Estimated by a model fitted to DFT

[ML-estimated r2SCAN+rVV10] cubic LuMg(111) on top of cubic CoGa(111): work of separation = 3.86 J/m^2
[ML-estimated r2SCAN+rVV10] Fm-3m DyH2(111) on F-43m ZnS(111)A (remark: this method failed a lab check: work of separation): work of separation = 1.27 J/m^2
[ML-estimated r2SCAN+rVV10] rock-salt ThP(100) on top of tetragonal CuAl2(110): work of separation = 1.88 J/m^2
[ML-estimated r2SCAN+rVV10] rhombohedral NaErS2(10-14) on top of orthorhombic CoAsS(100): work of separation = 0.74 J/m^2
[ML-estimated r2SCAN+rVV10] R-3m PtCoO2(0001) on Pnma Ni2Ge(001): work of separation = 5.07 J/m^2
[ML-estimated r2SCAN+rVV10] orthorhombic HfSi(110) on top of cubic HoTl(100): work of separation = 2.8 J/m^2
[ML-estimated r2SCAN+rVV10] tetragonal ZnSnP2(100) on top of kesterite Cu2ZnSnS4(100): work of separation = 2.01 J/m^2
[ML-estimated r2SCAN+rVV10] R-3m Bi3Se4(0001) on P63/mcm Ta5N6(0001): work of separation = 1.97 J/m^2
[ML-estimated r2SCAN+rVV10] R-3m Bi3Se4(0001) on R-3c Ti2O3(0001): work of separation = 1.52 J/m^2
[ML-estimated r2SCAN+rVV10] Pm-3n Mo3Ga(110) on Im-3m W(110): work of separation = 5.18 J/m^2
[ML-estimated r2SCAN+rVV10] Fm-3m Cu(111) on I4/mmm Sr4P2O(110) (remark: this method failed a lab check: work of separation): work of separation = 0.88 J/m^2
[ML-estimated r2SCAN+rVV10] rhombohedral Sb(0001) on top of cubic ThN(100): work of separation = 1.16 J/m^2
[ML-estimated r2SCAN+rVV10] bcc Mo(100) on top of rock-salt NdTe(100): work of separation = 2.53 J/m^2
[ML-estimated r2SCAN+rVV10] orthorhombic CsO(010) on top of hexagonal BN(0001): work of separation = 0.32 J/m^2
[ML-estimated r2SCAN+rVV10] Pm-3m SrHg(100) on Fm-3m Pt(111): work of separation = 3.27 J/m^2
[ML-estimated r2SCAN+rVV10] C15 NdMg2(111) on top of rhombohedral PtTe(0001): work of separation = 2 J/m^2
[ML-estimated r2SCAN+rVV10] LaPO4(001) covered by Al(111) (remark: this method failed a lab check: a work of adhesion's change between two substrates): work of separation = 0.74 J/m^2
[ML-estimated r2SCAN+rVV10] WC-type ZrTe(10-11) on top of monoclinic ZnSiO3(100) (remark: this method failed a lab check: work of separation): work of separation = 1.84 J/m^2
[ML-estimated r2SCAN+rVV10] CsCl-type YbIn(100) on top of tetragonal GeO2(100) (remark: this method failed a lab check: work of separation): work of separation = 2.4 J/m^2
[ML-estimated r2SCAN+rVV10] P42/mnm MgH2(110) on P42/m PdS(101): work of separation = 1.14 J/m^2
[ML-estimated r2SCAN+rVV10] orthorhombic FeAl6(111) on top of rhombohedral Ba3Nb2O8(01-12) (remark: this method failed a lab check: work of separation): work of separation = 0.98 J/m^2
[ML-estimated r2SCAN+rVV10] rhombohedral Ti8C5(01-12) on top of orthorhombic Ag3Sn(001): work of separation = 2.26 J/m^2
[ML-estimated r2SCAN+rVV10] Sr-ended SrHfO3(101) covered by Ir(001) (remark: this method failed a lab check: a work of adhesion's change between two substrates): work of separation = 1.36 J/m^2
[ML-estimated r2SCAN+rVV10] Pm-3m Sr3SnO(100) on R-3c TeO3(01-12) (remark: this method failed a lab check: work of separation): work of separation = 5.23 J/m^2
[ML-estimated r2SCAN+rVV10] I41/amd Mo2N(001) on P42/mnm MnF2(100) (remark: this method failed a lab check: work of separation): work of separation = 1.24 J/m^2
[ML-estimated r2SCAN+rVV10] CrB-type TaB(111) on top of rhombohedral HgIn(10-14): work of separation = 1.99 J/m^2
[ML-estimated r2SCAN+rVV10] Al3Sc(111) on LiTaO3(11−20) (lithium niobate structure) (remark: this method failed a lab check: a work of adhesion's change between two substrates): work of separation = 1.54 J/m^2
[ML-estimated r2SCAN+rVV10] Fd-3m LiGa(110) on C2/c Nb2O5(100) (remark: this method failed a lab check: work of separation): work of separation = 1.37 J/m^2
[ML-estimated r2SCAN+rVV10] I41/amd Sn(110) on Pm-3m TlCl(110) (remark: this method failed a lab check: work of separation): work of separation = 0.4 J/m^2
[ML-estimated r2SCAN+rVV10] trigonal Ta2C(0001) on top of monoclinic MoO2(10-1): work of separation = 3.88 J/m^2
[ML-estimated r2SCAN+rVV10] cubic Li2Te(111) on top of cubic Rb2SnCl6(111): work of separation = 0.25 J/m^2
[ML-estimated r2SCAN+rVV10] P-6m2 LiPd(10-10) on I4mm Pb2ZrTiO6(100) [perovskite (110)] (remark: this method failed a lab check: work of separation): work of separation = 1.65 J/m^2